Surrogate-model predictions

4H-SiC in P6_3mc, vacancy-assisted diffusion of substitutional Bi on C sites, neutral
functional: ML-DFT-r2SCAN
migration barrier: 5.33 eV